# Approximate values from a learned model (not calculations)

Within ML-DFT (r2SCAN), Pr2Sm2Al3InO12 (P21) (remark: without LO-TO splitting) is found to have a highest phonon wavenumber at q = 0 (without LO–TO splitting) of 741 1/cm.
NiAl5O12 (P-1) was studied in ML-r²SCAN+U+rVV10 (remark: without LO-TO splitting), where its highest phonon wavenumber at q = 0 (without LO–TO splitting) equals 949 1/cm.
BaNbO4 (P-1) was studied in ML-r²SCAN+U (remark: without LO-TO splitting), where its highest phonon wavenumber at q = 0 (without LO–TO splitting) equals 953 1/cm.
Within ML-r²SCAN+rVV10, FeTe (Cmme) (remark: without LO-TO splitting) is found to have a highest phonon wavenumber at q = 0 (without LO–TO splitting) of 250 1/cm.
Eu3I2Cl4 (Pbcn) was studied in ML-r²SCAN+rVV10 (remark: without LO-TO splitting), where its highest phonon wavenumber at q = 0 (without LO–TO splitting) equals 209 1/cm.
SrAg2CdF8 (I-4c2) was studied in ML-DFT (r2SCAN) (remark: without LO-TO splitting), where its highest phonon wavenumber at q = 0 (without LO–TO splitting) equals 457 1/cm.
Within ML-r²SCAN+U, Ra2MnO3 (C2/c) (remark: without LO-TO splitting) is found to have a highest phonon wavenumber at q = 0 (without LO–TO splitting) of 572 1/cm.
AgGaGe2O6 (P3m1) was studied in ML-DFT (r2SCAN) (remark: without LO-TO splitting), where its highest phonon wavenumber at q = 0 (without LO–TO splitting) equals 811 1/cm.
Sr3Sc2IrO9 (P42/mbc) was studied in ML-DFT (r2SCAN) (remark: without LO-TO splitting), where its highest phonon wavenumber at q = 0 (without LO–TO splitting) equals 821 1/cm.
SrTmF5 (C2/c) was studied in ML-DFT (r2SCAN) (remark: without LO-TO splitting), where its highest phonon wavenumber at q = 0 (without LO–TO splitting) equals 474 1/cm.
Within ML-DFT (r2SCAN), Ba3YFeTe2F7 (C2/c) (remark: without LO-TO splitting) is found to have a highest phonon wavenumber at q = 0 (without LO–TO splitting) of 405 1/cm.
MgGaAsS (Pca21) was studied in ML-r²SCAN+rVV10 (remark: without LO-TO splitting), where its highest phonon wavenumber at q = 0 (without LO–TO splitting) equals 350 1/cm.